Machine-learning estimates for materials that may not exist (not first-principles results):

| Compound | Symmetry | Method | Universal anisotropy index |
|---|---|---|---|
| BaAuSbSe3 | #11 | ML-r²SCAN+rVV10 | 1.22 |